# Output of a DFT surrogate for materials that may not exist (not calculations)

- Al2LaCBi in P4/mmm, No. 123: ML-r²SCAN+rVV10 mean imaginary part of the interband dielectric function from 800 to 2500 nm 19.3
- Y4Bi2SbSe in P2/m, No. 10: ML-r²SCAN+rVV10 mean imaginary part of the interband dielectric function from 800 to 2500 nm 3.1
- Ni3Li in Fmmm, No. 69: ML-r²SCAN mean imaginary part of the interband dielectric function from 800 to 2500 nm 39.2
- Ti4MnC2Te in P-6m2, No. 187: ML-r²SCAN mean imaginary part of the interband dielectric function from 800 to 2500 nm 38.5
- Nb2VFe4Si in Pmma, No. 51: ML-r²SCAN mean imaginary part of the interband dielectric function from 800 to 2500 nm 46.8
- La5Sn4Ir5Rh6 in Cmcm: ML-r²SCAN+rVV10 mean imaginary part of the interband dielectric function from 800 to 2500 nm 40.5
- YPt2Si2 in P4/nmm: ML-r²SCAN mean imaginary part of the interband dielectric function from 800 to 2500 nm 23.7
- In8Cu6Ge3Pd16 in Amm2, No. 38: ML-r²SCAN mean imaginary part of the interband dielectric function from 800 to 2500 nm 40.4
- CeAuSn in P63mc, No. 186: ML-r²SCAN mean imaginary part of the interband dielectric function from 800 to 2500 nm 18.1
- Sr4La6Mg8Co3Pt3 in I4/mmm, No. 139: ML-r²SCAN mean imaginary part of the interband dielectric function from 800 to 2500 nm 38.9
- AcLaGa4SiGeRh2 in P3m1, No. 156: ML-r²SCAN mean imaginary part of the interband dielectric function from 800 to 2500 nm 30.3
- SbO in P4/nmm: ML-r²SCAN mean imaginary part of the interband dielectric function from 800 to 2500 nm 4.2
- Fe2PtZn8 in Immm: ML-r²SCAN mean imaginary part of the interband dielectric function from 800 to 2500 nm 40.7
- ordered La3AsTe0.5S1.5 in C2/m, No. 12: ML-r²SCAN+rVV10 mean imaginary part of the interband dielectric function from 800 to 2500 nm 9.3
- Ta6FeSi in Pm-3: ML-r²SCAN mean imaginary part of the interband dielectric function from 800 to 2500 nm 58.7
- HfTiGaC in P-3m1: ML-r²SCAN mean imaginary part of the interband dielectric function from 800 to 2500 nm 24.6
- ScTiPd2 in P4/mmm, No. 123: ML-r²SCAN mean imaginary part of the interband dielectric function from 800 to 2500 nm 34.6
- LaAg2 in Imma, No. 74: ML-r²SCAN mean imaginary part of the interband dielectric function from 800 to 2500 nm 42.8
- ZrSc3Ti2Sb3 in R-3m: ML-r²SCAN mean imaginary part of the interband dielectric function from 800 to 2500 nm 29.4
- MgAg4Ge3 in C2/m, No. 12: ML-r²SCAN mean imaginary part of the interband dielectric function from 800 to 2500 nm 48.2
- Y4MnN2 in Cmcm, No. 63: ML-r²SCAN mean imaginary part of the interband dielectric function from 800 to 2500 nm 18.2
- IrPtCuAl in F-43m: ML-r²SCAN mean imaginary part of the interband dielectric function from 800 to 2500 nm 24.3
- BaSr3Bi2TeIr2 in F-43m, No. 216: ML-r²SCAN mean imaginary part of the interband dielectric function from 800 to 2500 nm 11.5
- Ta3V6Ge3B20 in C2221, No. 20: ML-r²SCAN mean imaginary part of the interband dielectric function from 800 to 2500 nm 46.8
- SiWCrZr in F-43m, No. 216: ML-r²SCAN mean imaginary part of the interband dielectric function from 800 to 2500 nm 42.0
- YbMnB in P-1: ML-r²SCAN mean imaginary part of the interband dielectric function from 800 to 2500 nm 33.0
- SrMn2Si2 in P4/nmm, No. 129: ML-r²SCAN mean imaginary part of the interband dielectric function from 800 to 2500 nm 17.0
- CaAl2SnBi2 in Pmc21: ML-r²SCAN+rVV10 mean imaginary part of the interband dielectric function from 800 to 2500 nm 36.2
- La7GeBi2N2 in I4/mmm, No. 139: ML-r²SCAN+rVV10 mean imaginary part of the interband dielectric function from 800 to 2500 nm 18.7
- Mg2Pd4CuP3 in P-4m2, No. 115: ML-r²SCAN mean imaginary part of the interband dielectric function from 800 to 2500 nm 30.8
- AgSn3As in C2/m, No. 12: ML-r²SCAN+rVV10 mean imaginary part of the interband dielectric function from 800 to 2500 nm 27.8
- MnCoAl2 in I4/mmm, No. 139: ML-r²SCAN mean imaginary part of the interband dielectric function from 800 to 2500 nm 28.9